Surrogate-model predictions for materials that may not exist

At the ML-DFT (PBEsol) level, Y11O12S4 (P-4) shows a bulk modulus of 117 GPa.

At the ML-r2SCAN+U level, CdNi2Mo2Ru2O13 (C2/m) shows a bulk modulus of 116 GPa.

At the ML-DFT (r2SCAN) level, BaCo2C2 (P4/mbm) shows a bulk modulus of 121 GPa.

According to ML-DFT (PBEsol), PdNbTi4 (P3m1) has a bulk modulus of 143 GPa.

According to ML-DFT (r2SCAN), Al8CaSr3O16 (P-31m) has a bulk modulus of 116 GPa.

At the ML-DFT (r2SCAN) level, Ni2Lu2O (Amm2) shows a bulk modulus of 118 GPa.

According to ML-DFT (PBEsol), double perovskite OsPr2LiO6 has a bulk modulus of 124 GPa.

According to ML-DFT (r2SCAN), ordered NiGa0.875Al0.125 (R3) has a bulk modulus of 165 GPa.

At the ML-DFT (r2SCAN) level, SrDy4AgGe10C2 (P21/m) shows a bulk modulus of 81 GPa.

At the ML-r2SCAN+rVV10 level, GaBa12Ge4Se2S20 (P-4m2) shows a bulk modulus of 44.2 GPa.

At the ML-r2SCAN+U level, Sn15TaAc16O48 (P-1) shows a bulk modulus of 126 GPa.

According to ML-DFT (r2SCAN), CrAgSr3O6 (R-3c) has a bulk modulus of 110 GPa.

At the ML-r2SCAN+rVV10 level, YInSe3 (Pnma) shows a bulk modulus of 60 GPa.

According to ML-DFT (r2SCAN), Cu12Zn2LiGe4 (I-43d) has a bulk modulus of 124 GPa.

According to ML-DFT (r2SCAN), Sn2Ga2Ti (Amm2) has a bulk modulus of 79 GPa.

At the ML-r2SCAN+U level, FeCa3O6 (R-3) shows a bulk modulus of 107 GPa.

According to ML-DFT (r2SCAN), ScLaCaTe4 (Pnma) has a bulk modulus of 43.3 GPa.

According to ML-r2SCAN+rVV10, MgSi2Se5 (I-42d) has a bulk modulus of 25.2 GPa.

At the ML-r2SCAN+rVV10 level, AlGeAs (P3m1) shows a bulk modulus of 74 GPa.

At the ML-r2SCAN+rVV10 level, GaMn2Ti4Li2Te10S (P4mm) shows a bulk modulus of 36.9 GPa.

At the ML-DFT (r2SCAN) level, Ni4As3SeS4 (R3) shows a bulk modulus of 104 GPa.

According to ML-DFT (r2SCAN), Sn2InV9 (Cmcm) has a bulk modulus of 115 GPa.

At the ML-r2SCAN+rVV10 level, InAg3Te2 (Immm) shows a bulk modulus of 51.3 GPa.

According to ML-DFT (r2SCAN), InGaTe3 (Cc) has a bulk modulus of 23.5 GPa.